Estimates, from a fitted model

# ML-estimated band gap [eV]
Cr₃IO₃.₆₈S₀.₃₂ is 1.77
ZnCu₂O₄ is 1.42
InHg4P3.6Br2.4 is 1.73
As₀.₉₈Ge₀.₀₂ is 0.84
ordered In₀.₁₂₅Al₀.₈₇₅As is 2.20
Nd₃Te₀.₇₅S₀.₂₅Cl₃O₆ is 3.86
B₀.₉O₀.₁ is 3.05
In₂BNb₀.₁P₂.₉O₁₂ is 5.08
YRbSe2 [R-3m] is 3.25
CsH1.8Li0.2I3O9 is 4.10
Cs₀.₁Rb₀.₉C₂N₃ is 5.11
Pr2SiS5 is 2.78
BN0.99O0.01 is 6.14
NaGaS₀.₂₅Se₁.₇₅ is 2.67
Fe₀.₉₂Ga₀.₀₈Cl₃ is 2.24
CsYbZnSe₀.₃S₂.₇ is 2.58
Mg₀.₇₇Sn₀.₂₃Se is 1.98
In₀.₆₅Ga₀.₃₅N is 1.50
CsPbBr₀.₂Cl₂.₈ is 2.91
Co2GeO4F2 is 2.39
cubic Al₀.₁₁₄B₀.₀₀₆Ga₀.₃₈In₀.₅P [F4̄3m] is 2.01
Na₁.₇Tl₀.₃ZrCu₂S₄ is 1.53
Gd2EuPr4O10 is 2.93
Cs₂AgBi₀.₆₂Sb₀.₃₈Br₆ is 2.15